La<sub>7</sub>ZnGa<sub>4</sub>Ag<sub>4</sub> (P422, no. 89) / ML-r²SCAN / reflectivity for light of wavelength 633 nm: 59 %
Fe3Ni2Ga3 (P-62m) / ML-r²SCAN / reflectivity for light of wavelength 633 nm: 57 %
ScPtMg (Cmcm, no. 63) / ML-r²SCAN / reflectivity for light of wavelength 633 nm: 59 %
LaRh<sub>2</sub>Cu<sub>2</sub>P (Cmm2, no. 35) / ML-r²SCAN / reflectivity for light of wavelength 633 nm: 55 %
Ti<sub>3</sub>Ag<sub>2</sub>Pt<sub>3</sub> (Immm, no. 71) / ML-r²SCAN / reflectivity for light of wavelength 633 nm: 54 %
HfMnAl<sub>2</sub> (Cmcm, no. 63) / ML-r²SCAN / reflectivity for light of wavelength 633 nm: 56 %
Be<sub>4</sub>Ni<sub>3</sub>Pt<sub>2</sub> (C2/m, no. 12) / ML-r²SCAN / reflectivity for light of wavelength 633 nm: 62 %
BaLi<sub>3</sub>CdAg<sub>4</sub>Au<sub>9</sub> (Pm, no. 6) / ML-r²SCAN / reflectivity for light of wavelength 633 nm: 75 %
NiAg<sub>3</sub>Sn<sub>10</sub> (I4mm, no. 107) / ML-r²SCAN / reflectivity for light of wavelength 633 nm: 77 %
Pt<sub>3</sub>Pd (P6<sub>3</sub>/mmc, no. 194) / ML-r²SCAN / reflectivity for light of wavelength 633 nm: 77 %
MoMn<sub>3</sub>In<sub>2</sub> (P4/mmm, no. 123) / ML-r²SCAN / reflectivity for light of wavelength 633 nm: 55 %
In<sub>3</sub>Cu<sub>2</sub>Al<sub>2</sub> (C2/m, no. 12) / ML-r²SCAN / reflectivity for light of wavelength 633 nm: 76 %
Ni<sub>3</sub>TiO<sub>2</sub> (Immm, no. 71) / ML-r²SCAN / reflectivity for light of wavelength 633 nm: 49 %
Pd<sub>4</sub>Au<sub>3</sub>Ag<sub>2</sub> (C2/m, no. 12) / ML-r²SCAN / reflectivity for light of wavelength 633 nm: 61 %
CaPtB (P21/c) / ML-r²SCAN / reflectivity for light of wavelength 633 nm: 48 %
Ti3Rh2Pt2 (C2/m) / ML-r²SCAN / reflectivity for light of wavelength 633 nm: 55 %
Be<sub>3</sub>Nb<sub>3</sub>Sb<sub>2</sub>P<sub>6</sub> (Cm, no. 8) / ML-r²SCAN / reflectivity for light of wavelength 633 nm: 45 %
ZrNbSeIr (F-43m) / ML-r²SCAN / reflectivity for light of wavelength 633 nm: 53 %
La<sub>3</sub>Ag<sub>2</sub>In<sub>2</sub> (C2/m, no. 12) / ML-r²SCAN / reflectivity for light of wavelength 633 nm: 56 %
ScInSn<sub>6</sub> (Amm2, no. 38) / ML-r²SCAN / reflectivity for light of wavelength 633 nm: 77 %
La<sub>2</sub>ScPd<sub>2</sub> (P4/mbm, no. 127) / ML-r²SCAN / reflectivity for light of wavelength 633 nm: 56 %
Nb4SnAsN2 (P-6m2) / ML-r²SCAN / reflectivity for light of wavelength 633 nm: 57 %
Au<sub>4</sub>Zn<sub>4</sub>Ag (I4/mmm, no. 139) / ML-r²SCAN / reflectivity for light of wavelength 633 nm: 79 %
AlPdBi (Pnma, no. 62) / ML-r²SCAN / reflectivity for light of wavelength 633 nm: 62 %